Estimates, from a fitted model

# ML-estimated volume resistivity [μΩ cm]; ML-estimated shear modulus [GPa]; ML-estimated Debye temperature [K]; ML-estimated thermal conductivity [W/m·K]; ML-estimated incompressibility [GPa]
NaO6Os2, 262 73 352 5.9 160
Ni2RbSb2, 54 15.4 171 15 34.0
WPdCd2, 25.6 56 264 32 132
Al0.15Cr0.85, 57 100 558 17 158
TiErInC, 42.2 69 349 21 114
NPbZn3, 122 24.7 196 7.9 71
Ba5MnPb3, 290 13.3 132 0.63 25.6
Cu12Ge7Hf2, 61 52 315 14 124
BSn2, 30.1 37.6 267 29 78
GdPd3Si, 77 48.2 251 11 129
PrAl0.83Si1.17, 58 56 421 3.9 85
ClZr10, 101 38.8 247 8 92
Fe4.85S0.15AsB2, 154 90 490 10 178
Pnma La3Pd, 222 12.2 145 1.7 37.5
CoOZr2, 62 69 356 17 163
ErSi2V2, 57 76 425 20 124
P-3m1 Ag3PrSb2, 66 24.2 197 7.1 65
CeRhSn5, 56 36.8 227 15 80
Mo2NaO4, 78 56 437 7.2 135
K1.8Mo6Se5.88S0.12, 106 18.8 202 2.2 34.2
P63/mmc CGeRe2, 48.9 108 327 21 278
I41/amd CeAl1.8Si0.2, 110 47.6 339 4.9 77
Pr0.92Ce0.08, 113 14.8 144 7.3 28.8
P-62m InPtSn, 22.4 40.0 221 35 115